Estimated by a model fitted to DFT

Ta₂N(0001)/Ti₂GaC(0001)
functional: ML-predicted r2SCAN+rVV10
work of separation (WoS): 6.31 J/m^2

W(110) on OsB2(210) (ruthenium diboride structure)
functional: ML-predicted r2SCAN+rVV10
remark: this method has passed no lab check, and failed one on pairs that react
interfacial cleavage energy: 4.72 J/m^2